Crystal & Space group & Theory & Incompressibility [GPa] \\
\hline
SnBiPSe & P63mc & ML-r2SCAN & 33 \\
monoclinic CuTiO₃ & C2/m & ML-r²SCAN+U & 138 \\